Estimates, from a fitted model

ML-estimated melting point [K]
Ba11 Bi2 S3 Se6, 1839
Ca1 F3 K1, 1409
PtC, 1492
Ba3 N7 Si3 Y1, 1990
Cs2SeBr6, 899
triclinic Ba20 Cl7 H10 N1 O6 Se4 [No. 2], 1224
Al1 Rb1 Te2, 1065
H12 Li4 N6 Ni1, 664